Surrogate-model predictions

Formula	Functional	Remark	Separation work [J m-2]
P42/mnm TaO2(101) on R-3 ZnSnF6(01-12)	ML-predicted r2SCAN+rVV10	this method failed a lab check: work of separation	1.42
cubic LuMg(111) on top of cubic YIr2(111)	ML-predicted r2SCAN+rVV10	-	4.59
Pnma PtSi(011) on P63/m Nb3Se4(11-20)	ML-predicted r2SCAN+rVV10	-	1
R-3m HgIn(10-14) on Pmn21 Cu2CdSiS4(010)	ML-predicted r2SCAN+rVV10	this method failed a lab check: work of separation	0.58
tetragonal MoSi2(001) on top of tetragonal PdS(001)	ML-predicted r2SCAN+rVV10	this method failed a lab check: work of separation	2.21
R-3m SrSn2As2(0001) on P4/mmm FePt(100)	ML-predicted r2SCAN+rVV10	-	2.23
cubic InP(100) on top of cubic ZrOS(100)	ML-predicted r2SCAN+rVV10	-	2.16
I4/mmm TiGa3(101) on P42/mnm Ti2N(110)	ML-predicted r2SCAN+rVV10	-	3.85